Estimated by a model fitted to DFT

Task: estimate the ML-HSE06 result for the As-K pair (As_{Si}–K_{i}) in α-quartz silica (P3221, No. 154) (remark: shallow levels aren't counted).
Answer: charge-state transition level (0/+1) referenced to the VBM 3.02 eV